Estimated by a model fitted to DFT

CdSiAs₂(110) covered by CdCl₂(0001) | ML-estimated r²SCAN+rVV10 | work of separation: 0.2 J/m^2
Pm-3n V3Sb(100) on P63/mmc Mg(0001) | ML-estimated r²SCAN+rVV10 | work of separation: 1.8 J/m^2
Ag₂F(01-11) covered by MoB₂(10-14) | ML-estimated r²SCAN+rVV10 | work of separation: 1.9 J/m^2
CoAl(110)/YF₃(010) interface | ML-estimated r²SCAN+rVV10 (remark: this method failed a lab check: a work of adhesion's change between two substrates) | work of separation: 0.3 J/m^2
Hf₂Te(001) covered by hexagonal Co(10-10) | ML-estimated r²SCAN+rVV10 | work of separation: 2.1 J/m^2
NaMgF₃(001) covered by bcc W(110) | ML-estimated r²SCAN+rVV10 (remark: this method failed a lab check: work of separation) | work of separation: 0.8 J/m^2
BiOF(001) covered by CuSe₂(010) | ML-estimated r²SCAN+rVV10 (remark: this method failed a lab check: work of separation) | work of separation: 0.3 J/m^2
Ni(100) covered by PtGe(011) | ML-estimated r²SCAN+rVV10 | work of separation: 3 J/m^2
LiZnP(110) covered by LiBr(110) | ML-estimated r²SCAN+rVV10 | work of separation: 0.8 J/m^2
CuSe₂(001) covered by Ti₆Ge₅(110) | ML-estimated r²SCAN+rVV10 | work of separation: 2.7 J/m^2
ZrCoBi(110) covered by RuAs₂(010) | ML-estimated r²SCAN+rVV10 | work of separation: 1.9 J/m^2
Os(10-11) covered by CoB(001) | ML-estimated r²SCAN+rVV10 | work of separation: 5.4 J/m^2
KI(100) covered by Mo₂B(001) | ML-estimated r²SCAN+rVV10 (remark: this method failed a lab check: work of separation) | work of separation: 0.5 J/m^2
YNi₂(111) covered by cubic TaN(100) | ML-estimated r²SCAN+rVV10 | work of separation: 2.5 J/m^2
P63/mmc InSe(0001) on Fm-3m Na2Se(111) | ML-estimated r²SCAN+rVV10 | work of separation: 0.2 J/m^2
P-6m2 WC(11-20) on Pm-3m YPt3(111) | ML-estimated r²SCAN+rVV10 | work of separation: 4.7 J/m^2
cubic SrZrO₃(110) covered by SrNbO₃(100) | ML-estimated r²SCAN+rVV10 (remark: this method failed a lab check: work of separation) | work of separation: 2.9 J/m^2
Fm-3m BaSe(100) on Fm-3m HgF2(111) | ML-estimated r²SCAN+rVV10 | work of separation: 1.2 J/m^2
YGa₂(10-11) covered by Ru₂Si(100) | ML-estimated r²SCAN+rVV10 | work of separation: 3.5 J/m^2
P63/mmc Mg(0001) on P4/nmm BaHfN2(001) | ML-estimated r²SCAN+rVV10 (remark: this method failed a lab check: work of separation) | work of separation: 0.5 J/m^2
P63/mmc NiSb(10-10) on Fm-3m Ir(110) | ML-estimated r²SCAN+rVV10 | work of separation: 2.8 J/m^2
SrAgP(0001) covered by Li(110) | ML-estimated r²SCAN+rVV10 (remark: this method failed a lab check: work of separation) | work of separation: 1.4 J/m^2
I4/mmm SrGa4(101) on I4/mcm Ta2Si(101) | ML-estimated r²SCAN+rVV10 | work of separation: 2.8 J/m^2
RuAl₂(001) covered by ZnSe(110) | ML-estimated r²SCAN+rVV10 | work of separation: 1.1 J/m^2
Immm K2PtS2(011) on Pnma CaSnO3(010) | ML-estimated r²SCAN+rVV10 | work of separation: 0.6 J/m^2
Pnma IrSi(101) on P63/mmc La(0001) | ML-estimated r²SCAN+rVV10 | work of separation: 3.2 J/m^2
PdCu₃(110) covered by PdSb₂(110) | ML-estimated r²SCAN+rVV10 | work of separation: 2.6 J/m^2
In₂Ge₂O₇(110) covered by ZrIr₃(111) | ML-estimated r²SCAN+rVV10 (remark: this method failed a lab check: work of separation) | work of separation: 2.1 J/m^2
Sb₂Se₃(101) covered by Hf₅Si₃(10-11) | ML-estimated r²SCAN+rVV10 (remark: this method failed a lab check: work of separation) | work of separation: 2.3 J/m^2
ThRh₃(110) covered by W₅Si₃(110) | ML-estimated r²SCAN+rVV10 | work of separation: 5 J/m^2
Fm-3m PtIn2(110) on Cmcm Nb2B3(010) | ML-estimated r²SCAN+rVV10 | work of separation: 2.9 J/m^2
CoGa(110) covered by ScNi₂(100) | ML-estimated r²SCAN+rVV10 | work of separation: 3.5 J/m^2